Within ML-DFT-r2SCAN, a (211) slab of Sc₂BiAsSe₃S₃ [No. 82] (from the bulk band edges) is found to have an ionisation energy of 5.70 eV.